crystal, method, ideal work of separation (unrelaxed) [J m-2]
monolayer PtS2 on Bi(01-12), ML-r2SCAN+rVV10, 0.38
Hf (0001)–monolayer PtTe2 interface, ML-r2SCAN+rVV10, 2.05
monolayer Bi2Se3 on W(111), ML-r2SCAN+rVV10, 4.62
NbSe2–monolayer WSi2N4 interface, ML-r2SCAN+rVV10, 0.31
Nb (100)–monolayer SnO interface, ML-r2SCAN+rVV10, 2.25
monolayer BiOI on Ni(111), ML-r2SCAN+rVV10, 0.68
TiTe2–monolayer BiOI interface, ML-r2SCAN+rVV10, 0.22
graphite–monolayer MoS2 interface, ML-r2SCAN+rVV10, 0.34
monolayer InSe on ZrSiSe, ML-r2SCAN+rVV10, 0.28
Pd (111)–monolayer TiS3 interface, ML-r2SCAN+rVV10, 1.71
Cd (10-10)–monolayer MoSSe (Se side down) interface, ML-r2SCAN+rVV10, 0.43
CoSi2 (110)–monolayer antimonene interface, ML-r2SCAN+rVV10, 1.36
monolayer GaSe on Ta(110), ML-r2SCAN+rVV10, 4.20
monolayer MoSSe (S side down) on Hf(0001), ML-r2SCAN+rVV10, 3.27
monolayer WSSe (Se side down) on TiS2, ML-r2SCAN+rVV10, 0.30
monolayer α-In2Se3 (octahedral In down) on TiN(100), ML-r2SCAN+rVV10, 1.04
Ti2CCl2–monolayer ZrNCl interface, ML-r2SCAN+rVV10, 0.23
PtTe–monolayer α-In2Se3 (tetrahedral In down) interface, ML-r2SCAN+rVV10, 0.30
ZrC (100)–monolayer SnS2 interface, ML-r2SCAN+rVV10, 0.92
As (0001)–monolayer InSe interface, ML-r2SCAN+rVV10, 0.23
Ag (100)–monolayer MoTe2 interface, ML-r2SCAN+rVV10, 0.79
Re (0001)–monolayer ZrNCl interface, ML-r2SCAN+rVV10, 0.45
RuAl (110)–monolayer SnS2 interface, ML-r2SCAN+rVV10, 5.86
TaC (100)–monolayer WSSe (Se side down) interface, ML-r2SCAN+rVV10, 0.54